Estimated by a model fitted to DFT

trigonal PtSe₂(0001)/cubic Laves phase YPt₂(111) interface
functional: ML-estimated r2SCAN+rVV10
separation work: 1.96 J/m²

B2 TmTl(100)/delafossite PtCoO₂(01-12) interface
functional: ML-estimated r2SCAN+rVV10
separation work: 4.03 J/m²

cubic Co₂MnSi(110)/rhombohedral AgInO₂(01-12) interface
functional: ML-estimated r2SCAN+rVV10
remark: this method failed a lab check: work of separation
separation work: 1.69 J/m²

tetragonal Zr₃Si(110)/orthorhombic SnWO₄(010) interface
functional: ML-estimated r2SCAN+rVV10
remark: this method failed a lab check: work of separation
separation work: 2.41 J/m²

cubic C(111)/rhombohedral RbLaSe₂(0001) interface
functional: ML-estimated r2SCAN+rVV10
separation work: 0.55 J/m²

hexagonal YGa₂(0001)/4H-CdBr₂(0001) [4H polytype] interface
functional: ML-estimated r2SCAN+rVV10
remark: this method failed a lab check: work of separation
separation work: 1.5 J/m²

hexagonal Re(10-11)/hexagonal MnTe(10-10) interface
functional: ML-estimated r2SCAN+rVV10
remark: this method failed a lab check: work of separation
separation work: 2.1 J/m²

tetragonal NbPd₃(101)/tetragonal FePd(101) interface
functional: ML-estimated r2SCAN+rVV10
separation work: 3.95 J/m²

cubic ScS(100)/chalcopyrite CuAlTe₂(001) interface
functional: ML-estimated r2SCAN+rVV10
remark: this method failed a lab check: work of separation
separation work: 0.44 J/m²

rhombohedral HgIn(11-20)/cubic RuAl(110) interface
functional: ML-estimated r2SCAN+rVV10
separation work: 2.44 J/m²

rhombohedral InSe(0001)/B3 BeTe(110) interface
functional: ML-estimated r2SCAN+rVV10
separation work: 0.16 J/m²

CrB-type TaB(111)/tetragonal TiAl(101) interface
functional: ML-estimated r2SCAN+rVV10
separation work: 4.14 J/m²

tetragonal TaO₂(110)/TiSi₂(010) [Cmcm] interface
functional: ML-estimated r2SCAN+rVV10
separation work: 2.25 J/m²

monoclinic CuAl(11-2)/B2 SmRh(110) interface
functional: ML-estimated r2SCAN+rVV10
separation work: 2.8 J/m²

P63/mmc Tc(0001) on Pm-3m NbO(100)
functional: ML-estimated r2SCAN+rVV10
separation work: 4.46 J/m²

face-centered cubic Pt(110)/orthorhombic La₂TiO₅(100) interface
functional: ML-estimated r2SCAN+rVV10
remark: this method failed a lab check: work of separation
separation work: 1.93 J/m²

cubic Na₂S(111)/hexagonal SrAgP(10-10) interface
functional: ML-estimated r2SCAN+rVV10
separation work: 0.54 J/m²

α-Ta(111)/orthorhombic Mo₂C(010) interface
functional: ML-estimated r2SCAN+rVV10
separation work: 5.7 J/m²

Cu(001) on Ti-ended Ti3SiC2(0001) (312 MAX structure)
functional: ML-estimated r2SCAN+rVV10
remark: this method has passed no lab check, and failed one on pairs that react
ideal work of separation (W_sep): 4.29 J/m²

cubic LaS(100)/hexagonal perovskite Ba₅Nb₄O₁₅(0001) interface
functional: ML-estimated r2SCAN+rVV10
remark: this method failed a lab check: work of separation
separation work: 1.01 J/m²

Cmcm Fe3Al2Si4(001) on P63/mmc Sr(10-10)
functional: ML-estimated r2SCAN+rVV10
separation work: 2.27 J/m²

tetragonal TiAl₃(112)/cubic Cu₃Au(110) interface
functional: ML-estimated r2SCAN+rVV10
separation work: 2.88 J/m²

L21 Co₂FeSi(111)/orthorhombic Al₂TiO₅(010) interface
functional: ML-estimated r2SCAN+rVV10
remark: this method failed a lab check: work of separation
separation work: 1.32 J/m²

cubic Laves phase HfMo₂(110)/cubic LaRh₂(110) interface
functional: ML-estimated r2SCAN+rVV10
separation work: 5.1 J/m²

Pm-3m TmIn3(110) on R3m Sb2TeSe2(0001)
functional: ML-estimated r2SCAN+rVV10
remark: this method failed a lab check: work of separation
separation work: 0.99 J/m²

cubic YSe(100)/α-Al(100) interface
functional: ML-estimated r2SCAN+rVV10
separation work: 1.69 J/m²

cubic HfN(100)/cubic Nb₃Ge(100) interface
functional: ML-estimated r2SCAN+rVV10
separation work: 2.77 J/m²

Ba(110) on Ta-ended TaN(10−11) (tungsten carbide structure)
functional: ML-estimated r2SCAN+rVV10
remark: this method has passed no lab check, and failed one on pairs that react
ideal work of separation (W_sep): 1.97 J/m²

trigonal TiTe₂(0001)/cubic LaCd(100) interface
functional: ML-estimated r2SCAN+rVV10
separation work: 1.88 J/m²

CrSi2-type TaGe₂(10-10)/cubic PbS(110) interface
functional: ML-estimated r2SCAN+rVV10
remark: this method failed a lab check: work of separation
separation work: 1.41 J/m²

face-centered cubic Ag(110)/tetragonal Nb₅Te₄(110) interface
functional: ML-estimated r2SCAN+rVV10
separation work: 1.08 J/m²

monoclinic Ni₅Ge₃(110)/orthorhombic InBr(010) interface
functional: ML-estimated r2SCAN+rVV10
remark: this method failed a lab check: work of separation
separation work: 1.14 J/m²